Estimates, from a fitted model

# ML-estimated low-frequency dielectric constant; ML-estimated optical dielectric constant; ML-estimated thermal conductivity λ [W/(m K)]; ML-estimated bulk modulus B [gigapascals]
NaSi2BiO6, 11, 3.22, 1.8, 63
Cs2WO4, 6.6, 2.77, 1.1, 22.3
TlBr3, 12, 4.88, 0.43, 12.7
TaNbFe2O8, 29, 5.8, 3.5, 200
K2V2PtO7, 8, 3.69, 1.9, 35.9
LiAlC, 14, 6.8, 26, 118
Ba2Cu(BrO)2, 9, 4.42, 2.5, 45.2
Tl2Al3Sb5, 17, 13.8, 3.0, 51
Gd2FeS4, 18, 7.2, 1.5, 76
InAlO3, 11, 3.55, 14, 210
SrCd2BP3, 16, 8.9, 2.1, 49.3
Pr2MnMgO6, 20, 4.81, 2.9, 157
CsRu2Br3O12, 8, 4.24, 1.8, 21.6
TaFePd2O6 (R3), 22, 7.0, 5.1, 195
Ag2MnO3, 13, 7.8, 2.1, 109
Sm2Y6Co3Te4O20, 15, 4.33, 1.7, 122